Ga3InP4 (P-43m, no. 215) by ML-DFT (r2SCAN) → electronic dielectric constant 9.5
Cl3Sc (P-62c, no. 190) by ML-DFT (r2SCAN) → electronic part of the relative permittivity at the r²SCAN level 3.11
AlNaO8W2 (I-4, no. 82) by ML-DFT (r2SCAN) → electronic dielectric constant 2.92
AcN6PrSn3 (R-3c, no. 167) by ML-hybrid DFT (HSE06) → electronic dielectric constant 6.95